ML-r2SCAN+rVV10 gives amorphous Si71B16Al8Ba5 oxide (remark: a learned potential made the glass) a mass density of 2.39 g/cm3.
ML-r2SCAN+rVV10 gives amorphous Si45Bi29Fe22Na4 oxide (remark: a learned potential made the glass) a mass density of 4.99 g/cm3.
ML-HSE06 + spin-orbit coupling gives the junction between Ga0.1875Al0.8125As and Ge0.75Si0.25, (110) orientation, at the in-plane lattice constant of GaAs (remark: this method failed a lab check) a valence band discontinuity ΔEv (positive if higher in the first layer) of -0.94 eV.
ML-r2SCAN gives a-ZrO2 covered by NbSn, interfacial oxygen 4.5 nm⁻² (remark: a learned potential made the glass; this method failed a lab check) an effective gate work function φm,eff of 4.26 eV.